# Output of a DFT surrogate (not first-principles results)

## Ba3Mg9Zn2In2 (P1)
ML-DFT (r2SCAN) results
ω_p,min: 2.34 eV

## Y2O3 (yttrium oxide) (Ia-3), substitutional Zr impurity at the Y site (Zr_Y), in the growth that favours it most
ML-r2SCAN with HSE06 band edges results
remark: further charges may be stable
defect formation energy at the valence band maximum (q = 0): 0.61 eV

## CaIrZnAl2 (I-4m2)
ML-DFT (r2SCAN) results
ω_p,min: 4.62 eV

## CrHfNbO6 (P4_2nm)
ML-r2SCAN+U and HSE06 results
reflectance in the transparent region below the gap: 0.145